Estimates, from a fitted model

# ML-estimated atomic volume [Å³]; ML-estimated highest Γ-point phonon frequency [meV]; ML-estimated Debye temperature [kelvins]
Y3Ge2Br5O6 | 21.2, 96.9, 243
Mn0.1Fe0.9S | 16.51, 48.6, 313
IrIn4Li | 20.3, 34.5, 222
BiICl2F6 | 19.91, 76.0, 157
Bi2As3H3O9 | 13.58, 201, 255
Ti2FeO2 | 11.00, 68.1, 528
CoAuEr | 17.92, 28.2, 231
Ru2CsO6 | 15.95, 91.9, 264
TiH7C3SOF | 10.70, 392, 281
Al4In3Se | 23.3, 37.1, 235
Pt2MgF12 | 12.69, 81.6, 253
Ca2Ti2In2Sr2O11 | 12.65, 95.5, 502
CdCsCO3F | 16.01, 181, 270
Sr4IO3 | 21.9, 37.9, 284
V2Mn4O9 | 12.00, 104, 453
BiInCe4O9 | 15.74, 75.1, 350
Se2O5F2 | 15.11, 129, 211
LiTeSnPd | 20.4, 37.7, 206
Cs2LaCF (space group Cmcm) | 30.9, 67.5, 156
Y0.45Lu0.55MnO3 | 12.00, 87.4, 462
Ce2B4Rh5 | 13.44, 81.5, 400
Tl3SiSe3Cl | 29.2, 61.4, 122
W3Cd2N | 15.25, 71.5, 276
Ba0.1Ca0.9NiO3 | 11.08, 83.4, 465
Y2Si2S7 (space group P-1) | 22.4, 73.0, 314
VBaH4ClO5 | 12.83, 360, 292
Pt2Sc | 16.64, 32.5, 294
W2AlClO5 | 13.38, 110, 349
Cu2V6HoSi2B4 | 11.85, 86.1, 611
AuCo4GaS8 | 16.20, 52.4, 347
BrClH4Hf5N2 | 13.18, 149, 324
KSiPS4 | 24.9, 78.2, 225